Formula	Symmetry	System	Functional	Remark	Result
amorphous Ga–As–Se (7 at.% Ga, 15 at.% As and 78 at.% Se)	-	-	ML-r2SCAN+D3	a learned potential made the glass	formation energy -0.1 eV/atom
Ge0.96875Sn0.03125/Si0.5625Ge0.4375 on Si0.875Ge0.125(001)	-	-	ML-HSE06 + spin-orbit coupling	this method failed a lab check	hole barrier from the first layer into the second 0.7 eV
BiIn3Te6	P3m1	-	ML-r2SCAN+rVV10	-	formation energy -0.3 eV/atom
TaV₂/ZnO(0001)	-	-	ML-r2SCAN with HSE06 band edges	this method failed a lab check	electron barrier -0.6 eV
rhombohedral Hf₃C₂O₂	R3̄m	O–Hf antisite pair, charge: 0	ML-DFT-r2SCAN	-	energy to exchange two nearby atoms 10.6 eV
monoclinic Be₆SiSn₂Ge₃As₁₂	Pm	Si-on-Be antisite defect (SiBe)	ML-r2SCAN with HSE06 band edges	further charges may be stable	transition level above valence band (+1/0) 1.0 eV
amorphous Hf₀.₇Pr₀.₃O₁.₁₃N₀.₄₈/GaN heterojunction	-	-	ML-r2SCAN with hybrid band edges	a learned potential made the glass; this method failed a lab check; 4f levels left out	electron barrier 1.2 eV
Sn(100)/WO₃(001) interface	-	-	ML-r2SCAN+rVV10 with HSE06 band edges	-	electron barrier 0.2 eV